{"compound": "Mo3Si on AlN(0001)", "method": "ML-r2SCAN meta-GGA", "interface energy [J/m2]": 2.63}
{"compound": "AlSb(110) with a HfN overlayer", "method": "ML-r2SCAN meta-GGA", "interface energy [J/m2]": 1.13}
{"compound": "CdS(000-1) with a Ti2In5 overlayer", "method": "ML-r2SCAN meta-GGA", "interface energy [J/m2]": 0.16}
{"compound": "Si(110) with a PtTe overlayer, with segregated Ir", "method": "ML-r2SCAN meta-GGA", "interface energy [J/m2]": -0.11}
{"compound": "Ge(110) with a ScNi2Ga overlayer", "method": "ML-r2SCAN meta-GGA", "interface energy [J/m2]": 0.10}
{"compound": "InAs(100) with a Sc overlayer", "method": "ML-r2SCAN meta-GGA", "interface energy [J/m2]": -2.66}
{"compound": "GaN(000-1) with a Tm overlayer", "method": "ML-r2SCAN meta-GGA", "interface energy [J/m2]": -3.40}
{"compound": "β-Ga2O3(100) with a TiGe2 overlayer", "method": "ML-r2SCAN meta-GGA", "interface energy [J/m2]": -1.18}
{"compound": "GaAs(100) with a Mo3P overlayer", "method": "ML-r2SCAN meta-GGA", "interface energy [J/m2]": 1.16}
{"compound": "diamond(111) with a Ni3Ge overlayer", "method": "ML-r2SCAN meta-GGA", "interface energy [J/m2]": 3.40}
{"compound": "GaP(100) with a Nb5Si3 overlayer", "method": "ML-r2SCAN meta-GGA", "interface energy [J/m2]": 1.02}
{"compound": "HfSi2 on c-BN(110)", "method": "ML-r2SCAN meta-GGA", "interface energy [J/m2]": 2.75}
{"compound": "BeTe(110) with a La5Si3 overlayer", "method": "ML-r2SCAN meta-GGA", "interface energy [J/m2]": -1.24}
{"compound": "ZnO(10-10) with a Mo2B overlayer", "method": "ML-r2SCAN meta-GGA", "interface energy [J/m2]": 1.96}
{"compound": "H-terminated diamond(100) with an Au3In overlayer", "method": "ML-r2SCAN meta-GGA", "interface energy [J/m2]": 0.63}
{"compound": "Ga2AsP(001) with a TiIr3 overlayer", "method": "ML-r2SCAN meta-GGA", "interface energy [J/m2]": 0.66}
{"compound": "PtIn2 on GaSb(001)", "method": "ML-r2SCAN meta-GGA", "interface energy [J/m2]": 0.68}
{"compound": "TiAl3 on Si(110)", "method": "ML-r2SCAN meta-GGA", "interface energy [J/m2]": 1.01}
{"compound": "Nb2Se on Si(111), with segregated Li", "method": "ML-r2SCAN meta-GGA", "interface energy [J/m2]": 0.24}
{"compound": "AlGaSb2(001) with a ZrB12 overlayer", "method": "ML-r2SCAN meta-GGA", "interface energy [J/m2]": 1.20}
{"compound": "diamond(111) with a LaIr2 overlayer", "method": "ML-r2SCAN meta-GGA", "interface energy [J/m2]": 3.74}
{"compound": "BeTe(110) with a Ni3B overlayer", "method": "ML-r2SCAN meta-GGA", "interface energy [J/m2]": 1.38}
{"compound": "N-terminated diamond(111) with an YIr overlayer", "method": "ML-r2SCAN meta-GGA", "interface energy [J/m2]": 3.74}
{"compound": "InAs(110) with a Be5Au overlayer", "method": "ML-r2SCAN meta-GGA", "interface energy [J/m2]": 0.85}
{"compound": "ZnSe(001) with a Hf2Ga3 overlayer", "method": "ML-r2SCAN meta-GGA", "interface energy [J/m2]": 0.41}
{"compound": "IrGa on Ge(001)", "method": "ML-r2SCAN meta-GGA", "interface energy [J/m2]": 0.61}
{"compound": "AlP(110) with a Ru overlayer", "method": "ML-r2SCAN meta-GGA", "interface energy [J/m2]": 1.23}
{"compound": "β-Ga2O3(100) with a TiAl overlayer", "method": "ML-r2SCAN meta-GGA", "interface energy [J/m2]": -2.93}
{"compound": "BAs(110) with a NbNi3 overlayer", "method": "ML-r2SCAN meta-GGA", "interface energy [J/m2]": 1.29}
{"compound": "InAlAs2(001) with a BaGe overlayer", "method": "ML-r2SCAN meta-GGA", "interface energy [J/m2]": -0.44}
{"compound": "GaN(0001) with an Au3In overlayer", "method": "ML-r2SCAN meta-GGA", "interface energy [J/m2]": 1.03}
{"compound": "Cd on Ga2AsSb(110)", "method": "ML-r2SCAN meta-GGA", "interface energy [J/m2]": 0.46}